ML estimates (not calculations)

ML-DFT (r2SCAN) gives Mg<sub>2</sub>Y<sub>3</sub>(20-3) (C2/m, No. 12) a surface energy of 1.0 J/m².
ML-r2SCAN+rVV10 predicts that BiZnP(13-1) (C2, No. 5) has a surface energy of 0.6 J/m².
ML-DFT (r2SCAN) predicts that AlHfY<sub>2</sub>(100) (Fm-3m, No. 225) has a surface energy of 1.3 J/m².
ML-r2SCAN+rVV10 predicts that TiS<sub>3</sub>(130) (Cmcm, No. 63) has a surface energy of 0.3 J/m².
ML-DFT (r2SCAN) predicts that the (1-10) surface of Sr4Bi3F17 (P1) has a surface energy of 0.5 J/m².
ML-r2SCAN+rVV10 predicts that Al<sub>3</sub>CdLiSb<sub>4</sub>(001) (P2/c, No. 13) has a surface energy of 0.4 J/m².
ML-DFT (r2SCAN) gives the (20-1) surface of HfTi2Nb4La (C2/m) a surface energy of 1.5 J/m².
ML-DFT (r2SCAN) gives VThO<sub>4</sub>Cl(001) (C2/m, No. 12) a surface energy of 0.4 J/m².
ML-DFT (r2SCAN) gives the (001) surface of CaCuZn3 (Cmcm) a surface energy of 1.0 J/m².
ML-r2SCAN+rVV10 predicts that AuCu<sub>3</sub>O<sub>4</sub>(001) (Pmma, No. 51) has a surface energy of 0.7 J/m².
ML-r2SCAN+rVV10 gives Na<sub>2</sub>Al<sub>2</sub>O<sub>3</sub>(221) (C2/c, No. 15) a surface energy of 1.0 J/m².
ML-r2SCAN+rVV10 gives Hf<sub>2</sub>ReH<sub>8</sub>WN<sub>8</sub>(100) (P2<sub>1</sub>/c, No. 14) a surface energy of 0.3 J/m².